formula & space group & method & surface energy [J/m2] \\
\hline
(112) AuIn$_2$Li$_2$MgPd$_2$Ti$_3$ surface & I$\bar{4}$m2, no. 119 & ML-DFT (r2SCAN) & 1.5 \\
(110) Ge$_7$Rh$_{16}$Ta$_6$ surface & Fm$\bar{3}$m, no. 225 & ML-DFT (r2SCAN) & 1.9 \\
(100) Na$_2$Se$_3$Sn surface & Pnma, no. 62 & ML-DFT (r2SCAN) & 0.2 \\
(01$\bar{1}$1) As$_2$CdSeSnZn surface & P3m1, no. 156 & ML-r2SCAN+rVV10 & 0.7 \\
(0001) Ni$_2$Sn$_2$Zn surface & P$\bar{3}$m1, no. 164 & ML-DFT (r2SCAN) & 0.8 \\
(211) B$_2$MoNb$_2$ surface & P4/mbm, no. 127 & ML-DFT (r2SCAN) & 3.3 \\
(101) AsHf$_3$Si$_4$Te surface & I4/mmm, no. 139 & ML-DFT (r2SCAN) & 1.2 \\
(110) MgNaO$_7$P$_2$Rb surface & Cmc2$_1$, no. 36 & ML-DFT (r2SCAN) & 0.5 \\
(001) AlAsS$_4$ surface & I222, no. 23 & ML-r2SCAN+rVV10 & 0.1 \\
(01$\bar{2}$) Nb$_4$P$_8$Ta$_3$ surface & P1, no. 1 & ML-DFT (r2SCAN) & 1.7 \\
(02$\bar{3}$) Ge$_4$HfSc$_2$Se$_9$ surface & P$\bar{1}$, no. 2 & ML-r2SCAN+rVV10 & 0.4 \\
(11$\bar{2}$0) Mn$_2$Mo$_3$O$_8$ surface & P6$_3$mc, no. 186 & ML-r2SCAN+U & 1.4 \\